Output of a DFT surrogate for possibly hypothetical materials

Q: What does ML-r²SCAN+U give for Ga2TaNb3O12 (space group C2/m)?
A: The K0 is 226 GPa.

Task: estimate the ML-r²SCAN+rVV10 with HSE06 band edges result for monolayer ZrNCl on Pd(110) (remark: this method failed a lab check).
Answer: Schottky barrier height for electrons 0.14 eV

Q: What does ML-r²SCAN+rVV10 give for TlGaSe2 (thallium gallium diselenide) (space group I4/mcm) (temperature: 300)?
A: The isotropic average of the lattice thermal conductivity tensor at 300 K without isotopic disorder (phonon Boltzmann equation, r2SCAN meta-GGA) is 0.89 W m-1 K-1.

Task: estimate the ML-r²SCAN+rVV10 result for the Al (110)/CaO (100) interface (remark: this method failed a lab check).
Answer: work of separation (WoS) 0.94 J/m^2

Q: What does ML-r²SCAN+rVV10 give for Si6O7Br10 (space group P21/m)?
A: The electron band mass is 0.56 m_0.

Task: estimate the ML-r²SCAN result for AlLaCaO4 (space group P-4).
Answer: hole effective mass 2.87 m_0

Task: estimate the ML-r²SCAN+rVV10 with HSE06 band edges result for monolayer TiS3 on Co(0001) (remark: this method failed a lab check).
Answer: Schottky barrier height for electrons 0.12 eV

Q: What does ML-HSE06 give for Li6Mg2Sc3Tl3Te12Se2 (space group P2/m)?
A: The formation energy from the elements is -1.02 eV per atom.

Task: estimate the ML model of a dielectric-dependent hybrid with spin–orbit coupling result for the Ba0.5Sr0.5Ti0.5Ge0.5O3/Ba0.5Sr0.5HfO3 heterojunction, pseudomorphic on PbSnO3(001) (remark: this method failed a lab check).
Answer: VBO (Ba0.5Sr0.5Ti0.5Ge0.5O3 relative to Ba0.5Sr0.5HfO3) 0.65 eV

Task: estimate the ML-r²SCAN result for MgSO3·5H2O (010) (space group Cm).
Answer: specific surface energy 0.35 J/m^2

Q: What does ML-r²SCAN give for GaMg2W (space group P4/mmm)?
A: The shear modulus G is 59 GPa.

Q: What does ML-r²SCAN give for Cu2Sr3O4Cl2 (space group I4/mmm)?
A: The electron band mass is 0.96 m_0.